The numbers that follow are not calculations or measurements: all are machine-learned estimates of what the specified method would give. Some random noise has been added.

As for palladium at an interstitial site at the plane of contact between Eu and Si(001) (remark: an idealized interface), the best-site segregation energy with ML-estimated DFT-r2SCAN comes out at -6.8 eV.
The entry for the Lu/Si(111) heterointerface hosting the Cu_i defect (remark: an idealized interface) records the ML-estimated DFT-r2SCAN dopant segregation energy (positive if the dopant prefers the semiconductor interior to every interface site) as about -2.3 eV.
The ML-estimated DFT-r2SCAN functional places the segregation energy for one beryllium atom in place of a host Si atom placed at the Be-on-Si(110) interface (remark: an idealized interface) at -2.0 eV.
For the Pd$_{2}$Si (Fe2P type)/SiGe(110) interface with a single carbon atom replacing Si (remark: an idealized interface), the segregation energy (minimum dopant energy over interface sites minus its energy within the semiconductor) at the ML-estimated DFT-r2SCAN level of theory is -0.6 eV.
The minimum segregation energy (interface minus semiconductor interior, at the most favourable site) obtained with ML-estimated DFT-r2SCAN for interstitial sodium at the interface of Mg (hcp) on Si(110) (remark: an idealized interface) is -1.14 eV.
The value we adopt for the ML-estimated DFT-r2SCAN dopant segregation energy of the Re/Si(111) heterointerface hosting the Se_Si substitutional defect (remark: an idealized interface) is -1.7 eV.
If you need the dopant segregation energy (positive if the dopant prefers the semiconductor interior to every interface site) for one molybdenum atom in an interstitial position at the interface of Si$_{3}$Ge(001) with an overlayer of a-Sc$_{2}$O$_{3}$ (remark: an idealized interface; a learned potential made the glass), ML-estimated DFT-r2SCAN gives 0.2 eV.
Going by ML-estimated DFT-r2SCAN, the segregation energy for the Zr$_{5}$Si$_{3}$ (Mn5Si3 type)/Si(111) heterointerface hosting the chromium interstitial (remark: an idealized interface) should be about -3.2 eV.
